Machine-learning estimates for possibly hypothetical materials (not calculations):

Q: What does ML-r2SCAN+rVV10 give for amorphous C66Si34 oxide (remark: a learned potential made the glass)?
A: The elastic modulus is 40.3 GPa.

Q: What does ML-r2SCAN+rVV10 give for amorphous (ZnO)₀.₄₅₄(In₂O₃)₀.₂₂₇(SnO₂)₀.₃₁₉ (remark: a learned potential made the glass)?
A: The elastic modulus is 109 GPa.

Task: estimate the ML-r2SCAN+rVV10 result for amorphous 88.3SiO₂·11.7La₂O₃ (remark: a learned potential made the glass).
Answer: elastic modulus 65 GPa

Q: What does ML-r2SCAN+rVV10 give for amorphous Si81H9N7Ga3 at 1.474 g/cm³ (remark: a learned potential made the glass)?
A: The elastic modulus is 47.3 GPa.

Task: estimate the ML-r2SCAN+rVV10 result for amorphous Ge₅₀Si₉Se₄₁ (remark: a learned potential made the glass).
Answer: elastic modulus 40.4 GPa

Task: estimate the ML-r2SCAN+rVV10 result for amorphous 76.5ZrO₂·23.5Al₂O₃ (remark: a learned potential made the glass).
Answer: elastic modulus 145 GPa

Q: What does ML-r2SCAN+rVV10 give for amorphous 46.2La₂O₃·42.5Nb₂O₅·11.3HfO₂ (remark: a learned potential made the glass)?
A: The elastic modulus is 80 GPa.

Task: estimate the ML-r2SCAN+rVV10 result for amorphous Si72Ge16B12 oxide (remark: a learned potential made the glass).
Answer: elastic modulus 56 GPa

Task: estimate the ML-r2SCAN+rVV10 result for amorphous Si63Zr37 oxide (remark: a learned potential made the glass).
Answer: elastic modulus 75 GPa

Task: estimate the ML-r2SCAN+rVV10 result for amorphous Sn₈As₁₃Sb₅₁Te₂₈ (remark: a learned potential made the glass).
Answer: elastic modulus 28.6 GPa

Task: estimate the ML-r2SCAN+rVV10 result for amorphous 41.4K₂O·43.8TiO₂·14.8Sc₂O₃ (remark: a learned potential made the glass).
Answer: elastic modulus 46.1 GPa

Q: What does ML-r2SCAN+rVV10 give for amorphous 71La₂O₃·29Al₂O₃ (remark: a learned potential made the glass)?
A: The elastic modulus is 85 GPa.